Machine-learning estimates, not calculations

Compound & Symmetry & Case & Theory & Remark & Result \\
\hline
low quartz (silica) & - & vacancy-Sn pair (VSi–SnSi) & estimated DFT-HSE06 & - & E$_b$ for ($\mathrm{Sn_{Si}}$-$\mathrm{V_{Si}}$)$^{-}$ from $\mathrm{Sn_{Si}}^{0}$ + $\mathrm{V_{Si}}^{-}$ (> 0 is attractive) 2.68 eV \\
tetragonal zirconia & P4$_2$/nmc & diffusion of Zr-site Ti via Zr vacancies, charge state -4 & ML-predicted DFT-r2SCAN & - & migration barrier 2.94 eV \\
bixbyite indium oxide & Ia$\bar{3}$ & Ni-Cl pair ($\mathrm{Ni_{i}}$–$\mathrm{Cl_{O}}$) & surrogate DFT-HSE06 & shallow levels aren't counted & (3+/2+) thermodynamic transition level above the valence band edge 1.74 eV \\
zinc-blende gallium arsenide & F$\bar{4}$3m & Na-Cl pair (NaGa–ClAs) & ML-predicted DFT-HSE06 & - & E$_b$ for ($\mathrm{Cl_{As}}$-$\mathrm{Na_{Ga}}$)$^{0}$ from $\mathrm{Cl_{As}}^{2+}$ + $\mathrm{Na_{Ga}}^{2-}$ (> 0 is attractive) 2.08 eV \\
CuAu-I ordered In$_{0.5}$Ga$_{0.5}$As & P$\bar{4}$m2 & vacancy-Ba pair (VGa–BaGa), an ordered alloy & ML-predicted DFT-HSE06 & - & E$_b$ for neutral pair from neutral constituents (> 0 is attractive) 1.69 eV \\
wurtzite zinc oxide & - & In-Hf pair (InZn–HfZn) & estimated DFT-HSE06 & - & E$_b$ for Fermi level at the valence band maximum (> 0 is attractive) -0.87 eV \\
IGZO (InGaZnO$_4$) & P2/m & Na-P pair ($\mathrm{Na_{i}}$–$\mathrm{P_{O}}$), an ordered alloy & ML-predicted DFT-HSE06 & - & E$_b$ for neutral pair from neutral constituents (> 0 is attractive) 1.5 eV \\
zircon-type ZrSiO$_4$ & I4$_1$/amd & $\mathrm{Ga_{i}}$ migration, charge state +3 & estimated DFT-r2SCAN & - & migration barrier 0.3 eV \\
diamond cubic silicon & Fd$\bar{3}$m & Mn-Fe pair ($\mathrm{Mn_{i}}$–$\mathrm{Fe_{Si}}$) & surrogate DFT-HSE06 & - & E$_b$ for Fermi level in the middle of the gap (> 0 is attractive) 0.73 eV \\
diamond-cubic germanium & Fd$\bar{3}$m & S-P pair (SGe–PGe) & ML-estimated DFT-HSE06 & shallow levels aren't counted & (+/−) thermodynamic transition level above the valence band edge 0.74 eV \\
baddeleyite-type hafnium oxide & - & Co-Ba pair ($\mathrm{Co_{i}}$–$\mathrm{Ba_{Hf}}$) & estimated DFT-HSE06 & shallow levels aren't counted & (+/0) thermodynamic transition level above the valence band edge 1.85 eV \\
C-type scandium oxide & - & Zr-In pair (ZrSc–InSc) & surrogate DFT-HSE06 & shallow levels aren't counted & (+/−) thermodynamic transition level above the valence band edge 5.08 eV \\
wurtzite gallium nitride & P6$_3$mc & Ti-La pair (TiGa–LaGa) & ML-estimated DFT-HSE06 & - & E$_b$ for ($\mathrm{La_{Ga}}$-$\mathrm{Ti_{Ga}}$)$^{0}$ from $\mathrm{La_{Ga}}^{0}$ + $\mathrm{Ti_{Ga}}^{0}$ (> 0 is attractive) 0.19 eV \\
orthorhombic yttrium fluoride & Pnma & $\mathrm{Sn_{i}}$ migration, charge state +4 & ML-DFT-r2SCAN & - & migration barrier 2.02 eV \\
Si2N2O & Cmc21 & Mo on Si's site next to Zn on Si's site & ML-predicted DFT-HSE06 & - & E$_b$ for ($\mathrm{Mo_{Si}}$-$\mathrm{Zn_{Si}}$)$^{2-}$ from $\mathrm{Mo_{Si}}^{0}$ + $\mathrm{Zn_{Si}}^{2-}$ (> 0 is attractive) 0.28 eV \\
fluorite-type calcium fluoride & Fm$\bar{3}$m & interstitial vanadium diffusion, charge state 0 & ML-DFT-HSE06 & - & migration barrier 1.45 eV \\
rhombohedral lithium tantalate & R3c & $\mathrm{W_{i}}$ migration, charge state +2 & ML-predicted DFT-HSE06 & - & migration barrier 2.11 eV \\
rutile germanium dioxide & P4$_2$/mnm & diffusion of Ge-site Fe via Ge vacancies, charge state -4 & surrogate DFT-r2SCAN & - & migration barrier 2.69 eV \\
molybdenite (molybdenum disulfide) & P6$_3$/mmc & Na-As pair (NaMo–AsS) & ML-predicted DFT-HSE06 & - & E$_b$ for ($\mathrm{As_{S}}$-$\mathrm{Na_{Mo}}$)$^{0}$ from $\mathrm{As_{S}}^{0}$ + $\mathrm{Na_{Mo}}^{-}$ + h⁺ (> 0 is attractive) 1.36 eV \\
4H-silicon carbide & P6$_3$mc & Zr-Na pair (ZrSi–NaSi) & estimated DFT-HSE06 & - & E$_b$ for ($\mathrm{Na_{Si}}$-$\mathrm{Zr_{Si}}$)$^{0}$ from $\mathrm{Na_{Si}}^{0}$ + $\mathrm{Zr_{Si}}^{0}$ (> 0 is attractive) 0.14 eV \\
zinc-blende ZnS & F$\bar{4}$3m & diffusion of S-site F via S vacancies, charge state +3 & ML-predicted DFT-r2SCAN & - & migration barrier 1.65 eV \\
bromellite (beryllium oxide) & - & complex of an interstitial vanadium atom and a F dopant on an O site & ML-estimated DFT-HSE06 & - & E$_b$ for ($\mathrm{F_{O}}$-$\mathrm{vanadium_{i}}$)$^{-}$ from $\mathrm{F_{O}}^{-}$ + $\mathrm{vanadium_{i}}^{0}$ (> 0 is attractive) 2.68 eV \\
ordered Hf$_{0.5}$Zr$_{0.5}$O$_2$ & Pc & Sr-S pair (SrHf–SO), an ordered alloy & estimated DFT-HSE06 & - & E$_b$ for ($\mathrm{S_{O}}$-$\mathrm{Sr_{Hf}}$)$^{2-}$ from $\mathrm{S_{O}}^{0}$ + $\mathrm{Sr_{Hf}}^{2-}$ (> 0 is attractive) 0.29 eV \\
zinc-blende SiGe & F-43m & B on Ge's site next to Sn on Si's site, an ordered alloy & ML-predicted DFT-HSE06 & - & E$_b$ for ($\mathrm{B_{Ge}}$-$\mathrm{Sn_{Si}}$)$^{-}$ from $\mathrm{B_{Ge}}^{-}$ + $\mathrm{Sn_{Si}}^{0}$ (> 0 is attractive) 0.2 eV \\